Estimates for ideal, clean interfaces

* cubic potassium bromide (100) on orthorhombic strontium carbonate (101): ML-r2SCAN+rVV10 work of separation 0.3 J/m²
* cubic rhodium(110) on cubic TiPtSn(110): ML-r2SCAN+rVV10 (remark: this method failed a lab check: work of separation) work of separation 4.2 J/m²
* Pm-3m NiAl(110) on Pm-3m LaMg(100): ML-r2SCAN+rVV10 work of separation 2.3 J/m²
* tetragonal VNi3(001) on tetragonal strontium tungstate (001): ML-r2SCAN+rVV10 (remark: this method failed a lab check: work of separation) work of separation 1.4 J/m²
* hexagonal cadmium(10-10) on cubic YPt2(110): ML-r2SCAN+rVV10 work of separation 2.6 J/m²
* hexagonal beryllium(0001) on monoclinic Ba2ZnO3(010): ML-r2SCAN+rVV10 (remark: this method failed a lab check: work of separation) work of separation 0.6 J/m²
* cubic YZn(111) on tetragonal PdHg(110): ML-r2SCAN+rVV10 work of separation 2.5 J/m²
* orthorhombic bismuth niobate (010) on tetragonal barium titanate (210): ML-r2SCAN+rVV10 work of separation 0.9 J/m²
* cubic barium fluoride (111) on tetragonal bismuth oxyfluoride (001): ML-r2SCAN+rVV10 work of separation 0.6 J/m²
* rhombohedral B13C2(0001) on cubic PaIr3(111): ML-r2SCAN+rVV10 work of separation 5.2 J/m²
* tetragonal dinickel boride (101) on orthorhombic nickel monoboride (110): ML-r2SCAN+rVV10 work of separation 4.2 J/m²
* magnesium(0001) on silicon nitride (0001) (α-silicon nitride structure): ML-r2SCAN+rVV10 (remark: this method failed its lab check) work of separation 1.7 J/m²
* cubic aluminum arsenide (110) on orthorhombic LaAsTe(001): ML-r2SCAN+rVV10 work of separation 0.6 J/m²
* R-3c PrAlO3(10-14) on I-42d CuBS2(101): ML-r2SCAN+rVV10 work of separation 0.8 J/m²
* lead(111) on beryllium oxide (10−10) (wurtzite type): ML-r2SCAN+rVV10 (remark: this method failed a lab check: a work of adhesion's change between two substrates) work of separation 0.4 J/m²
* cubic gold(100) on tetragonal tantalum dioxide (101): ML-r2SCAN+rVV10 work of separation 2 J/m²
* cubic cesium(110) on cubic potassium sulfide (111): ML-r2SCAN+rVV10 (remark: this method failed a lab check: work of separation) work of separation 0.2 J/m²
* cubic trichromium silicide (110) on hexagonal molybdenum phosphide (10-10): ML-r2SCAN+rVV10 work of separation 4.3 J/m²
* orthorhombic zirconium monogermanide (001) on cubic lithium telluride (111): ML-r2SCAN+rVV10 (remark: this method failed a lab check: work of separation) work of separation 0.8 J/m²
* Fd-3m LaRu2(111) on Fm-3m HfO2(111): ML-r2SCAN+rVV10 (remark: this method failed a lab check: work of separation) work of separation 1.4 J/m²
* cubic Ti3InN(110) on tetragonal Zr3Te(101): ML-r2SCAN+rVV10 work of separation 3 J/m²
* orthorhombic yttrium monosilicide (010) on cubic calcium sulfide (100): ML-r2SCAN+rVV10 (remark: this method failed a lab check: work of separation) work of separation 0.6 J/m²
* hexagonal niobium diboride (10-11) on cubic Na3OCl(110): ML-r2SCAN+rVV10 (remark: this method failed a lab check: work of separation) work of separation 1 J/m²
* orthorhombic rubidium trisulfide (100) on cubic lanthanum hafnate (110): ML-r2SCAN+rVV10 work of separation 0.5 J/m²